| formula | space group | case | theory | remark | result |
|---|---|---|---|---|---|
| Ho$_{2}$ZnGe$_{2}$ | P4/mbm, #127 | - | ML-r2SCAN | - | intrinsic resistivity at 300 K 41.7 μΩ cm |
| CoGaRhS4 | P4122 | - | ML-r2SCAN | - | bulk modulus 106 GPa |
| Cu$_{2}$NiCl$_{6}$ | C2/m, #12 | - | ML-r2SCAN+U+rVV10 | - | hole effective mass m$_{p}$* 3.6 m0 |
| amorphous Hf90Mg10 oxynitride with 66% N | - | - | ML-r2SCAN+rVV10 | a learned potential made the glass | mass density (ρ) 9.74 g cm⁻³ |
| Al$_{2}$TeS$_{4}$ | I4/m, #87 | - | ML-r2SCAN | - | effective mass of electrons 0.92 m0 |
| Ni(111)/TaSi$_{2}$(10$\bar{1}$1) interface | - | - | ML-r2SCAN+rVV10 | this method failed a lab check | work of separation 4.19 J/m^2 |
| a-Si$_{0.74}$Hf$_{0.18}$Zr$_{0.08}$O$_{0.781}$N$_{0.813}$ | - | - | ML-r2SCAN+rVV10 | a learned potential made the glass | modulus of elasticity in tension 151 GPa |
| C10H21Cl2N3 | C2 | - | ML-r2SCAN+rVV10 | - | hole effective mass m$_{p}$* 10.7 m0 |
| Fe$_{3}$W | Immm, #71 | interchange of one Fe atom and one W atom, charge: 0 | ML-r2SCAN | - | formation energy of a close antisite pair -0.09 eV |
| HfMg2VFe2F12 | Cc | - | ML-r2SCAN+U | - | effective mass of electrons 8.2 m0 |
| amorphous Si83Zr17 oxynitride with 7% N | - | - | ML-r2SCAN+rVV10 | a learned potential made the glass | E$_{form}$ -2.90 eV atom⁻¹ |
| Fe$_{5}$Ir | P4/mmm, #123 | - | ML-PBEsol | - | intrinsic resistivity at 300 K 11.9 μΩ cm |
| C$_{8}$H$_{9}$BrF$_{3}$NO | P1, #1 | - | ML-r2SCAN+rVV10 | - | effective mass of electrons 5.0 m0 |
| NiAg$_{2}$Au$_{8}$ | C2/m, #12 | - | ML-r2SCAN | - | E$_{f}$ 0.01 eV atom⁻¹ |
| Ir$_{2}$NbGa | P4/nmm, #129 | (001) facet | ML-r2SCAN | - | surface energy σ 1.41 J/m^2 |
| amorphous 81.6ZnO–14.9Sc$_{2}$O$_{3}$–3.4SnO$_{2}$ (mol%) | - | - | ML-r2SCAN+rVV10 | a learned potential made the glass | E$_{form}$ -2.21 eV atom⁻¹ |
| CaSnO$_{3}$/LaScO$_{3}$, coherently strained to (001)-oriented GdScO$_{3}$ | - | - | an ML model of a dielectric-dependent hybrid + spin-orbit coupling | this method failed a lab check | band offset CBM(LaScO$_{3}$) − CBM(CaSnO$_{3}$) 2.19 eV |
| Hf$_{3}$O$_{2}$ | I4/mmm, #139 | (001) facet | ML-rev-vdW-DF2 | - | WF 2.87 eV |
| amorphous P6Te53Se41 | - | - | ML-r2SCAN with HSE06's shift | a learned potential made the glass; this method failed a lab check | predicted optical band gap (Tauc) 0.69 eV |
| amorphous SiO$_{2}$/HfO$_{2}$ with a mixed-oxide dipole layer (75% In, 25% Gd) | - | - | ML-r2SCAN | a learned potential made the glass; this method failed a lab check; the HfO2 is largely crystalline | threshold voltage shift -0.222 V |
| Ca$_{7}$V$_{7}$O$_{26}$ | P2$_{1}$/c, #14 | - | ML-r2SCAN+U, with HSE06's ε∞ | - | static dielectric constant κ 10.9 |
| Eu$_{2}$CoGaO$_{6}$ | R$\bar{3}$, #148 | - | ML-r2SCAN+U | - | effective mass of electrons 8.4 m0 |
| La$_{4}$Y$_{6}$Co$_{9}$Cu$_{3}$Ge$_{19}$ | P$\bar{4}$m2, #115 | - | ML-r2SCAN | - | E$_{f}$ -0.60 eV atom⁻¹ |
| AgInS$_{2}$ | I$\bar{4}$2d, #122 | Se-for-S substitution ($\mathrm{Se_{S}}$), defect formation energy minimized over growth conditions | ML-r2SCAN with HSE06 band edges | further charges may be stable | formation energy with the Fermi level at midgap 0.08 eV |